Machine-learning estimates

Q: What does ML-r²SCAN give for Li3PrS3 in R-3 (at 300 K)?
A: The wavenumber below which vibrational modes carry 90% of the heat current is 108 cm-1.

Task: estimate the ML-r²SCAN result for orthorhombic LaTiO$_{3}$ (lanthanum titanium oxide) in Pnma (at 300 K).
Answer: wavenumber below which vibrational modes carry 90% of the heat current 297 cm-1

Q: What does ML-r2SCAN+U give for rhombohedral CoK$_{2}$O$_{6}$Se$_{2}$ in R$\bar{3}$m (at 300 K)?
A: The wavenumber below which vibrational modes carry 90% of the heat current is 207 cm-1.

Task: estimate the ML-r²SCAN result for orthorhombic Na$_{2}$HfS$_{3}$ (sodium hafnium sulfide) in Fddd (at 300 K).
Answer: wavenumber below which vibrational modes carry 90% of the heat current 119 cm-1

Task: estimate the ML-r²SCAN result for monoclinic As$_{2}$O$_{9}$Sr$_{2}$Ti in Cc (at 300 K).
Answer: wavenumber below which vibrational modes carry 90% of the heat current 359 cm-1

Task: estimate the ML-r²SCAN result for Ru2HgSiSe4 in P2 (at 300 K).
Answer: wavenumber below which vibrational modes carry 90% of the heat current 159 cm-1

Task: estimate the ML-r²SCAN result for Na2MnWN4 in Pmn21 (at 300 K).
Answer: wavenumber below which vibrational modes carry 90% of the heat current 161 cm-1

Q: What does ML-r2SCAN+U give for trigonal LaCrMoO$_{6}$ (lanthanum chromium molybdenum oxide) in P$\bar{3}$1c (at 300 K)?
A: The wavenumber below which vibrational modes carry 90% of the heat current is 232 cm-1.

Task: estimate the ML-r2SCAN+U result for orthorhombic Y$_{4}$Sc$_{2}$O$_{9}$ (yttrium scandium oxide) in Pnma (at 300 K).
Answer: wavenumber below which vibrational modes carry 90% of the heat current 174 cm-1

Q: What does ML-r2SCAN+U give for tetragonal CuO$_{6}$RuTe in P4$_{2}$nm (at 300 K)?
A: The wavenumber below which vibrational modes carry 90% of the heat current is 188 cm-1.

Q: What does ML-r²SCAN give for orthorhombic Ca$_{2}$FInO$_{9}$Si$_{2}$Sn in Pmma (at 300 K)?
A: The wavenumber below which vibrational modes carry 90% of the heat current is 242 cm-1.

Q: What does ML-r²SCAN give for Sr2UO2(PO4)2 in P-1 (at 300 K)?
A: The wavenumber below which vibrational modes carry 90% of the heat current is 185 cm-1.

Q: What does ML-r2SCAN+rVV10 give for monoclinic Na$_{2}$LaPuSe$_{4}$ (sodium lanthanum plutonium selenide) in P2/m (at 300 K)?
A: The wavenumber below which vibrational modes carry 90% of the heat current is 105 cm-1.

Q: What does ML-r2SCAN+rVV10 give for hexagonal La$_{3}$MnRhSe$_{7}$ (lanthanum manganese rhodium selenide) in P6$_{3}$ (at 300 K)?
A: The wavenumber below which vibrational modes carry 90% of the heat current is 83 cm-1.

Task: estimate the ML-r²SCAN result for Sm3BeScS7 in P21/c (at 300 K).
Answer: wavenumber below which vibrational modes carry 90% of the heat current 123 cm-1

Task: estimate the ML-r2SCAN+rVV10 result for SbSeBr in Pnma (at 300 K).
Answer: wavenumber below which vibrational modes carry 90% of the heat current 103 cm-1

Task: estimate the ML-r²SCAN result for hexagonal O$_{9}$Sr$_{3}$TiWZn in P6$_{3}$mc (at 300 K).
Answer: wavenumber below which vibrational modes carry 90% of the heat current 337 cm-1

Q: What does ML-r2SCAN+U give for monoclinic AgCrGeLa$_{2}$O$_{8}$ in P2$_{1}$ (at 300 K)?
A: The wavenumber below which vibrational modes carry 90% of the heat current is 204 cm-1.

Q: What does ML-r²SCAN give for triclinic CuFNbO$_{3}$ in P$\bar{1}$ (at 300 K)?
A: The wavenumber below which vibrational modes carry 90% of the heat current is 258 cm-1.

Q: What does ML-r²SCAN give for monoclinic K$_{3}$YO$_{3}$ (potassium yttrium oxide) in C2/m (at 300 K)?
A: The wavenumber below which vibrational modes carry 90% of the heat current is 203 cm-1.

Q: What does ML-r2SCAN+U give for trigonal AgNiAuF$_{6}$ (silver nickel gold fluoride) in P$\bar{3}$1c (at 300 K)?
A: The wavenumber below which vibrational modes carry 90% of the heat current is 124 cm-1.

Task: estimate the ML-r²SCAN result for TlInGa5CuS10 in P-1 (at 300 K).
Answer: wavenumber below which vibrational modes carry 90% of the heat current 178 cm-1

Q: What does ML-r²SCAN give for monoclinic Ag$_{2}$Cr$_{2}$CoS$_{6}$ (silver chromium cobalt sulfide) in C2/m (at 300 K)?
A: The wavenumber below which vibrational modes carry 90% of the heat current is 175 cm-1.

Q: What does ML-r2SCAN+rVV10 give for monoclinic GeSb$_{2}$Zn in C2 (at 300 K)?
A: The wavenumber below which vibrational modes carry 90% of the heat current is 78 cm-1.